Machine-learning estimates, not calculations

We ran ML-predicted r2SCAN+rVV10 on Pm-3m TbHg(100) on Fm-3m AgBr(100) (remark: this method failed a lab check: work of separation) and found that its interface separation energy is 2.2 J/m².

When I4/mmm HfH2(101) on P63/mmc NiSb(10-11) is calculated with ML-predicted r2SCAN+rVV10, the interface separation energy is 2.4 J/m².

We ran ML-predicted r2SCAN+rVV10 on Cmce Ba5Sb4(100) on Fm-3m RbCl(100) and found that its interface separation energy is 0.3 J/m².

When CsCl-type TiTc(100) grown on tetragonal CdZnTe<sub>2</sub>(112) [zincblende (110)] is calculated with ML-predicted r2SCAN+rVV10 (remark: this method failed a lab check: work of separation), the interface separation energy is 2.2 J/m².